Surrogate-model predictions

C on O's site next to a vacancy of O in α-quartz GeO2 (P3121) was studied in estimated HSE06 (remark: shallow levels aren't counted), where its (2-/1-) CTL above the VBM equals 4.71 eV. Diffusion of interstitial Ag in dicopper oxide (No. 224) (cuprite, 1+ charge state) was studied in surrogate r2SCAN, where its migration barrier equals 0.29 eV. Within estimated HSE06, an Al-for-Si substitution paired with the Be interstitial (Al(Si)–Beᵢ) in alpha-quartz silicon dioxide is found to have a complex binding energy for p-type limit, E_F = E_v (> 0 is attractive) of 1.39 eV. Within ML-predicted HSE06, a Mo-for-Be substitution paired with the Co interstitial (Mo(Be)–Coᵢ) in wurtzite beryllia is found to have a complex binding energy for Mo(Be)[2+] + Coᵢ[2+] → (Mo(Be)–Coᵢ)[4+] (> 0 is attractive) of -2.61 eV. Within surrogate r2SCAN, diffusion of interstitial Cu in magnesia (No. 225) (rock-salt, 2+ charge state) is found to have a migration barrier of 0.63 eV. A P-for-Zr substitution paired with a Si-for-O substitution (P(Zr)–Si(O)) in monoclinic zirconium oxide (No. 14) was studied in surrogate HSE06, where its complex binding energy for P(Zr)[1-] + Si(O)[2-] → (P(Zr)–Si(O))[3-] (> 0 is attractive) equals 1.53 eV. A Mo-for-Ga substitution paired with a Ti-for-Ga substitution (Mo(Ga)–Ti(Ga)) in β-gallia (No. 12) was studied in estimated HSE06 (remark: shallow levels aren't counted), where its (3+/4+) CTL above the VBM equals 1.04 eV. Within ML-HSE06, substitutional Au paired with substitutional Zn (Au(Si)–Zn(Si)) in c-elemental silicon is found to have a complex binding energy for Au(Si)[1+] + Zn(Si)[0] → (Au(Si)–Zn(Si))[1+] (> 0 is attractive) of 1.63 eV. A N-for-Sb substitution paired with a Ga self-interstitial (N(Sb)–Gaᵢ) in zinc-blende gallium(III) antimonide was studied in ML-predicted HSE06, where its complex binding energy for N(Sb)[0] + Gaᵢ[1+] + e⁻ → (N(Sb)–Gaᵢ)[0] (> 0 is attractive) equals 0.97 eV. A Be-for-In substitution paired with a Ti-for-In substitution (Be(In)–Ti(In)) in bixbyite indium sesquioxide was studied in ML-predicted HSE06 (remark: shallow levels aren't counted), where its (0/1+) CTL above the VBM equals 0.86 eV. A S-for-N substitution paired with the F interstitial (S(N)–Fᵢ) in boron nitride (No. 216) was studied in ML-predicted HSE06 (remark: shallow levels aren't counted), where its (0/1+) CTL above the VBM equals 0.54 eV. Within ML-predicted r2SCAN, diffusion of interstitial Ni in yttrium aluminum garnet (No. 230) (garnet, 1+ charge state) is found to have a migration barrier of 0.5 eV.